Surrogate-model predictions

With ML-r2SCAN+rVV10, we obtain for orthorhombic PtSi (100) on tetragonal TaRu (101) a work of separation of 3.89 J/m^2. With ML-r2SCAN+rVV10, we obtain for tetragonal CoSn₂ (110) on cubic YbIn (100) a work of separation of 2.12 J/m^2. With ML-r2SCAN+rVV10, we obtain for tetragonal WB (001) on rhombohedral Ni₃S₂ (10-11) a work of separation of 2.01 J/m^2. With ML-r2SCAN+rVV10, we obtain for rhombohedral Bi (0001) on trigonal TiTe₂ (0001) a work of separation of 0.37 J/m^2. Calculations on tetragonal BaNb₇O₉ (001) on tetragonal Cu₂ZnSnSe₄ (100) with ML-r2SCAN+rVV10 (remark: this method failed a lab check: work of separation) yield a work of separation of 1.13 J/m^2. Calculations on cubic Th (111) on cubic ScAuSn (110) with ML-r2SCAN+rVV10 (remark: this method failed a lab check: work of separation) yield a work of separation of 2.6 J/m^2. With ML-r2SCAN+rVV10, we obtain for hexagonal TaSi₂ (0001) on tetragonal La₂BiO₂ (101) a work of separation of 1.72 J/m^2. Calculations on orthorhombic TiSi (001) on cubic CoSi₂ (111) with ML-r2SCAN+rVV10 yield a work of separation of 3.57 J/m^2. With ML-r2SCAN+rVV10, we obtain for cubic Fe (100) on tetragonal Pt₂Si (101) a work of separation of 3.24 J/m^2. With ML-r2SCAN+rVV10, we obtain for R-3m PtCoO2(0001) on P63/mmc V2AlC(0001) a work of separation of 8.2 J/m^2. With ML-r2SCAN+rVV10, we obtain for cubic ScPt₃ (111) on hexagonal YCo₅ (10-10) a work of separation of 3.62 J/m^2. With ML-r2SCAN+rVV10, we obtain for orthorhombic Ga (001) on orthorhombic MoP₂ (111) a work of separation of 1.64 J/m^2. Calculations on rhombohedral SrCN₂ (01-12) on cubic Si (100) with ML-r2SCAN+rVV10 yield a work of separation of 1.03 J/m^2. Calculations on P63/mmc Co(10-10) on Pm-3m SrHg(110) with ML-r2SCAN+rVV10 yield a work of separation of 2.46 J/m^2. With ML-r2SCAN+rVV10, we obtain for cubic Co₂FeSi (100) on cubic AuZn (100) a work of separation of 3.44 J/m^2. Calculations on hexagonal WB₂ (0001) on orthorhombic AlGaN₂ (110) [wurtzite (10-10)] with ML-r2SCAN+rVV10 (remark: this method failed a lab check: work of separation) yield a work of separation of 3.69 J/m^2. Calculations on cubic TaC (100) on monoclinic HfSe₃ (101) with ML-r2SCAN+rVV10 (remark: this method failed a lab check: work of separation) yield a work of separation of 0.96 J/m^2. Calculations on P4/mmm MnPt(110) on Fm-3m LaMg3(110) with ML-r2SCAN+rVV10 yield a work of separation of 2.95 J/m^2. Calculations on trigonal Zr₅Te₆ (11-20) on monoclinic Ta₂Se₃ (10-1) with ML-r2SCAN+rVV10 yield a work of separation of 0.85 J/m^2. With ML-r2SCAN+rVV10, we obtain for cubic Yb (111) on orthorhombic WP₂ (111) a work of separation of 2.44 J/m^2. Calculations on hexagonal NbN (10-10) on hexagonal NiSb (10-11) with ML-r2SCAN+rVV10 yield a work of separation of 2.06 J/m^2. Calculations on P-3m1 MgBr2(0001) on P42/mnm MgSb2O6(001) with ML-r2SCAN+rVV10 yield a work of separation of 0.26 J/m^2. Calculations on monoclinic Nb₂Se₃ (10-1) on tetragonal SrMoO₄ (101) with ML-r2SCAN+rVV10 (remark: this method failed a lab check: work of separation) yield a work of separation of 0.48 J/m^2. Calculations on P63/mmc AlTi4N3(0001) on Pm-3m TiTc(110) with ML-r2SCAN+rVV10 yield a work of separation of 4.87 J/m^2. With ML-r2SCAN+rVV10, we obtain for Ti (0001) on HfSi₂ (101) (remark: this method has passed no lab check, and failed one on pairs that react) a work of separation of 4.34 J/m^2. With ML-r2SCAN+rVV10, we obtain for hexagonal Os (10-11) on cubic TbAs (100) a work of separation of 2.99 J/m^2. With ML-r2SCAN+rVV10, we obtain for orthorhombic HfGe₂ (010) on trigonal PtSe₂ (0001) a work of separation of 1.27 J/m^2. Calculations on cubic Li (111) on rhombohedral KSmS₂ (10-14) with ML-r2SCAN+rVV10 (remark: this method failed a lab check: work of separation) yield a work of separation of 0.86 J/m^2. Calculations on tetragonal RuIn₃ (101) on rhombohedral BaTiF₆ (01-12) with ML-r2SCAN+rVV10 yield a work of separation of 0.58 J/m^2. With ML-r2SCAN+rVV10, we obtain for cubic HoNiSb (110) on orthorhombic DyCl₃ (001) a work of separation of 0.81 J/m^2. Calculations on Pmmn Cu3Al(001) on Pnma SrCaSn(001) with ML-r2SCAN+rVV10 (remark: this method failed a lab check: work of separation) yield a work of separation of 1.72 J/m^2. With ML-r2SCAN+rVV10, we obtain for C2/c Ba2ZnO3(001) on I-42d CdGeAs2(100) a work of separation of 1.13 J/m^2.